These calculated values have been blurred a little, so none is exact

Si₂N₂O [Cmc2₁, no. 36], P diffusing interstitially, orthorhombic, charge state +1
functional: approximate HSE
ΔEm ([0 0 1] direction): 0.86 eV

Au [Fm-3m], Ni migration by the vacancy mechanism, fcc, on Au's site, paired with a vacancy of Au
functional: approximate r²SCAN
remark: 2 of the search's elastic bands or relaxations gave no result, which could hide a lower path
ΔEm for 3D migration: 0.38 eV

SiO2 [P3221], N migration by the interstitial mechanism, α-quartz, charge -1
functional: approximate r²SCAN
remark: The lowest form's or the saddle's largest moves, in the smaller cell and then in HSE06, add up to over 0.8 Å, so HSE06's value is less sure
ΔEm for 3D migration: 1.98 eV

ZnO [P6₃mc, no. 186], Zr diffusing interstitially, wurtzite, charge state +4
functional: approximate r²SCAN
remark: In r2SCAN another form that isn't compact lies up to 0.4 eV below the one that the barrier counts from
(0 0 1) in-plane migration barrier: 1.29 eV

Y₃Al₅O₁₂ [Ia3̄d, no. 230], vacancy-mediated S diffusion on the O sublattice, garnet, charge state +2
functional: approximate r²SCAN
ΔEm for 3D migration: 2.46 eV

Ge [Fd3̄m, no. 227], Ru diffusing interstitially, diamond-cubic, charge state 0, unpaired electrons: 2
functional: approximate HSE
ΔEm for 3D migration: 0.58 eV

Ti [P6₃/mmc, no. 194], vacancy-mediated Mg diffusion on the Ti sublattice, hcp
functional: approximate r²SCAN
(0 0 1) in-plane migration barrier: 1.16 eV

La2O3 [P-3m1], Ti migration by the interstitial mechanism, hexagonal, charge +4
functional: approximate r²SCAN
remark: The lowest form's or the saddle's largest moves, in the smaller cell and then in HSE06, add up to over 0.8 Å, so HSE06's value is less sure
(0 0 1) in-plane migration barrier: 0.98 eV

HfSiO₄ [I4₁/amd, no. 141], Be diffusing interstitially, zircon-type, charge state +2
functional: approximate r²SCAN
ΔEm ([0 0 1] direction): 0.03 eV

ZnSe [F4̄3m, no. 216], B diffusing interstitially, zinc-blende, charge state +3
functional: approximate r²SCAN
ΔEm for 3D migration: 1.26 eV

LaAlO₃ [R3̄c, no. 167], S diffusing interstitially, rhombohedral, charge state +2
functional: approximate r²SCAN
ΔEm ([1 2 1̄] direction): 1.98 eV

TiN [Fm3̄m, no. 225], vacancy-mediated Pt diffusion on the Ti sublattice, rock-salt
functional: approximate r²SCAN
ΔEm for 3D migration: 3.42 eV

GaN [P6₃mc, no. 186], Ti diffusing interstitially, wurtzite, charge state +3, unpaired electrons: 1
functional: approximate r²SCAN
(0 0 1) in-plane migration barrier: 1.71 eV

InGaAs2 [P-4m2], Ge migration by the interstitial mechanism, ordered zinc-blende, charge +2
functional: approximate HSE
(0 0 1) in-plane migration barrier: 1.59 eV

TiO₂ [P4₂/mnm, no. 136], F diffusing interstitially, rutile, charge state +1
functional: approximate r²SCAN
remark: At the highest saddle the closed shell isn't the lowest electronic state
ΔEm ([1 1̄ 0] direction): 2.48 eV

GeO2 [P3121], N migration by the interstitial mechanism, α-quartz, charge +3
functional: approximate HSE
ΔEm ([0 0 1] direction): 0.74 eV